Surrogate-model predictions

Compound  Method  Remark  Work of separation [J/m²]
Re(0001) on CdF2(111) (fluorite structure)  ML-predicted r2SCAN+rVV10  this method failed a lab check: a work of adhesion's change between two substrates  1.1
Be (0001)–rutile-structured IrO2 (100) interface  ML-predicted r2SCAN+rVV10  this method has passed no lab check, and failed one on pairs that react  5.2
cubic ZrN (100)/orthorhombic ScGe (111) interface  ML-predicted r2SCAN+rVV10  -  1.9
hexagonal NbSe2 (0001)/trigonal V6C5 (0001) interface  ML-predicted r2SCAN+rVV10  -  1.1
tetragonal NbAs (001)/orthorhombic BaPd (010) interface  ML-predicted r2SCAN+rVV10  -  1.5
Pnma CoB(110) on I-42m Cu2CdSnS4(001)  ML-predicted r2SCAN+rVV10  this method failed a lab check: work of separation  1.5
tetragonal Zr3GeO8 (001)/monoclinic ScTaO4 (010) interface  ML-predicted r2SCAN+rVV10  -  2.4
TiAl3-type NbGa3 (112)/face-centered cubic Au (111) interface  ML-predicted r2SCAN+rVV10  -  2.4
rutile-type IrO2 (100)/D0a Cu3Al (100) interface  ML-predicted r2SCAN+rVV10  -  3.3
cubic Ag2O (110)/cubic SrTiO3 (110) interface  ML-predicted r2SCAN+rVV10  -  0.9
cubic CsBr (110)/tetragonal CuGaTe2 (110) interface  ML-predicted r2SCAN+rVV10  -  0.2
Au(111) on TiSi-ended Ti5Si3(10−11) (Mn5Si3 structure)  ML-predicted r2SCAN+rVV10  this method has passed no lab check, and failed one on pairs that react  3.1